These calculated values have been blurred a little, so none is exact

| Compound | Space group | Case | Method | Remark | Result |
|---|---|---|---|---|---|
| polar orthorhombic HfO2 | - | F_O-N_O complex | approximate HSE06 | - | thermodynamic charge transition level (+4/+2) from the valence band 1.62 eV |
| zinc-blende InP | - | interstitial K in charge state +1 | approximate HSE06 | - | long-range migration barrier (in all three dimensions) 1.34 eV |
| monoclinic ZrO2 | P21/c | Al on Zr's site | approximate HSE06 | - | 0/-1 ionization level above the VBM 0.86 eV |
| β-Ga2O3 | - | Ga monovacancy with Ti substituting for Ga as its nearest neighbour | approximate HSE06 | - | transition level above valence band (0/-2) 2 eV |
| zinc-blende GaP | - | Ga-site Al with an adjacent Ga vacancy [-3] | approximate r2SCAN | - | energy barrier for diffusion (excluding formation) (in all three dimensions) 2.09 eV |
| alpha-quartz SiO2 | - | C_O-Hf_Si pair | approximate HSE06 | C_O–Hf_Si(-2) has rearranged away from the named sites | complex binding energy for total charge -2 1.21 eV |
| InGaZnO4 | P2/m | Hf on In's site next to a vacancy of O, an ordered alloy | approximate HSE06 | - | pair binding energy at total charge +3 0.1 eV |
| wurtzite AlN | P63mc | Ca on Al's site next to Zr on Al's site | approximate HSE06 | - | complex binding energy, Ca_Al(-1) + Zr_Al(0) → Ca_Al–Zr_Al(-1) -0.18 eV |
| Al2O3 | - | mobile interstitial Br with charge -1, θ-phase | approximate r2SCAN | In r2SCAN a form with the displaced host atom further from the guest, or the host further rearranged, lies up to 0.5 eV below the lowest compact form | migration energy (along [0 1 0]) 1.34 eV |
| Hf0.5Zr0.5O2 in hafnia's polar orthorhombic form, with Hf and Zr in alternate (001) planes | - | Si_Hf substitutional defect adjacent to an empty Zr lattice site | approximate HSE06 | Si_Hf–v_Zr(0) can rearrange into a lower defect; the host may rearrange around Si_Hf–v_Zr(0); Si_Hf–v_Zr can rearrange into a lower defect; v_Zr(0) can rearrange into a lower defect; the host may rearrange around v_Zr(0); v_Zr can rearrange into a lower defect | binding energy of the pair in charge state 0 0.43 eV |
| silicon | - | B_Si substitution paired with a Mn interstitial | approximate HSE06 | - | complex binding energy for total charge +1 0.85 eV |
| wurtzite ZnO | - | substitutional Ag on the Zn sublattice paired with the O vacancy | approximate HSE06 | - | complex binding energy with E_F at mid-gap 1.71 eV |
| TiC | Fm-3m | substitutional Ge on the Ti sublattice diffusing with a Ti vacancy, rock-salt | approximate r2SCAN | The search reached its limit of time before it had tried every likely hop, so a lower path is likelier than usual; The C atoms round a vacancy of Ti can bond to each other in many ways, of which a search meets only some | rate-limiting migration barrier (in all three dimensions) 4.19 eV |
| zinc-blende GaAs | F-43m | nearest-neighbour pair of a single Ga atom replacing As and interstitial Li | approximate HSE06 | - | thermodynamic +1/0 level above the valence band -0.31 eV |
| bixbyite Y2O3 | - | N substituting for O beside Ca at an Y site | approximate HSE06 | the host may rearrange around Ca_Y–N_O(+5); Ca_Y–N_O(+5) may not be converged; the host may rearrange around Ca_Y(+1) | binding energy (positive if they attract) (Ca_Y(+1) + N_O(+4) → Ca_Y–N_O(+5)) 1.62 eV |
| 4H-SiC | - | one Sc atom in place of a host Si atom in the first coordination shell of Cl at a site normally held by C | approximate HSE06 | - | binding energy (positive if they attract) (Cl_C(0) + Sc_Si(-1) → Cl_C–Sc_Si(-1)) 1.06 eV |
| zinc-blende CdTe | - | complex of Cl at a Te site and a vacant Cd site | approximate HSE06 | - | +1/-1 level below the conduction band minimum 1.14 eV |
| La2O3 | P-3m1 | migration of interstitial Co, hexagonal, charge 0, unpaired electrons: 1 | approximate r2SCAN | - | energy barrier for diffusion (excluding formation) (within the (0 0 1) plane) 0.08 eV |
| GaSb | F-43m | Zr migration by the vacancy mechanism, zinc-blende, on Ga's site, paired with a vacancy of Ga, charge -2 | approximate HSE06 | - | migration barrier (at least along [1 2 -1]) 2.37 eV |
| zinc-blende ZnSe | - | H in interstitial configuration with charge +1 | approximate HSE06 | - | migration barrier (in all three dimensions) 0.41 eV |
| bulk 2H-WS2 | - | interstitial Mo atom carrying total charge +1, unpaired electrons: 5 | approximate r2SCAN | r2SCAN's barrier changed by -0.10 eV from the smaller supercell to the larger, so it may not be converged in the cell's size | activation energy for migration (within the (0 0 1) plane) 0.33 eV |
| CaF2 | Fm-3m | Sb migration by the interstitial mechanism, fluorite-type, charge +3 | approximate HSE06 | 4 of the search's elastic bands or relaxations gave no result, which could hide a lower path; r2SCAN's barrier changed by -0.60 eV from the smaller supercell to the larger, so it may not be converged in the cell's size | diffusion barrier (in all three dimensions) 2.05 eV |
| BN | F-43m | H at an interstitial site next to Si substituting for B | approximate HSE06 | - | position of the +2/0 level above the VBM 2.53 eV |
| TiO2 | I41/amd | interstitial Ge atom with charge +4, anatase | approximate r2SCAN | - | diffusion barrier (in all three dimensions) 0.98 eV |
| beta-Si3N4 | P63/m | C_Si-Ge_Si complex | approximate HSE06 | - | distance of the +1/0 level below the conduction band 5.37 eV |
| 2H-WSe2 | P63/mmc | chlorine in place of one selenium atom | approximate HSE06 | - | transition level above valence band (+1/0) 1.1 eV |
| rhombohedral LaAlO3 | R-3c | Hf at a site normally held by Al immediately neighbouring Sr on the La sublattice | approximate HSE06 | - | binding energy for all-neutral constituents 4.98 eV |
| Ge | - | O_Ge–V_Ge complex [0], diamond-cubic | approximate r2SCAN | At the lowest form or the saddle a carrier is only weakly bound, and spreads over much of the supercell | diffusion barrier (in all three dimensions) 1.16 eV |
| LiTaO3 | - | Mo interstitial carrying total charge +6, rhombohedral | approximate r2SCAN | In r2SCAN the search met a form with two or more host atoms on other elements' sites, 2.7 eV under the path's top; The lowest form's or the saddle's largest moves, in the smaller cell and then in HSE06, add up to over 0.8 Å, so HSE06's value is less sure | hopping barrier for long-range diffusion (within the (0 0 1) plane) 3.95 eV |
| α-GaN | - | 1NN complex of a single F atom replacing N with Zn occupying one Ga site | approximate HSE06 | - | pair binding energy at total charge -1 0.4 eV |
| SrTiO3 | - | diffusing Ca interstitials, q = +2, tetragonal | approximate r2SCAN | - | migration enthalpy (in all three dimensions) 1.16 eV |
| AlAs | - | N(i)^-1, zinc-blende | approximate HSE06 | - | migration barrier (in all three dimensions) 1.75 eV |